# A fitted model's guesses for possibly hypothetical materials (not calculations)

crystal	symmetry	method	total infrared intensity [km/mol]
TlCeS2	R-3m, No. 166	ML-r²SCAN+rVV10 and HSE06	1910
RbZr2(SbO4)3	R-3c	ML-r²SCAN	18144
tin(IV) nitride	Pbam, No. 55	ML-r²SCAN	8646
Ba3La3B5O15	I213, No. 199	ML-r²SCAN	22153
yttrium oxide sulfide	P63/mmc, No. 194	ML-r²SCAN	3983
Be3Fe2O6	I4/mmm, No. 139	ML-r²SCAN+U and HSE06	10029
Cs2TeCl6	Fm-3m	ML-r²SCAN+rVV10 and r²SCAN	1452
cadmium selenogallate	Pc, No. 7	ML-r²SCAN+rVV10 and r²SCAN	1285
Sc3Bi3Pb2I4O21	P-1	ML-r²SCAN	27633
Sr2ZnUO6	Fm-3m, No. 225	ML-r²SCAN	8164
GaNdSe3	R3m	ML-r²SCAN+rVV10 and r²SCAN	1289
Fe2BSb3O12	P63/m	ML-r²SCAN+U and HSE06	16605
LiSn2O3N2H3	P21/m	ML-r²SCAN	6404
Ag2MnSiS4	P21/c, No. 14	ML-r²SCAN	2446
V2SeO7	Fdd2	ML-r²SCAN	10100
K2LiFeF6	Fm-3m, No. 225	ML-r²SCAN+U and HSE06	2588
La2OSe2	P21/c, No. 14	ML-r²SCAN	3062
Nb2Ag2TeWO12	P-31c, No. 163	ML-r²SCAN	17811
C2H8B2F6NaNO	Cmcm, No. 63	ML-r²SCAN+rVV10 and r²SCAN	5717
CuPdO2	Pmna, No. 53	ML-r²SCAN and HSE06	1358
LiUO2(BO3)	Pbcm, No. 57	ML-r²SCAN	7873
ZrTiMo2O10	P1, No. 1	ML-r²SCAN+rVV10 and r²SCAN	21833
CsK2SiF7	P-1	ML-r²SCAN	2707
La3AgSiSe7	P63	ML-r²SCAN	3327
Y2OS2	P21/c	ML-r²SCAN and HSE06	3566
RbPrSe2	R-3m, No. 166	ML-r²SCAN+rVV10 and r²SCAN	825
MnAl2WO8	Cmmm, No. 65	ML-r²SCAN+U and HSE06	16831
YCd4O(LaO3)3	Cm, No. 8	ML-r²SCAN	14461
SnGe2Si	I-42d	ML-r²SCAN	74
TmCuTe2	P3m1, No. 156	ML-r²SCAN+U and PBEsol+U	579
B5As3S3	Pna21, No. 33	ML-r²SCAN+rVV10 and r²SCAN	1169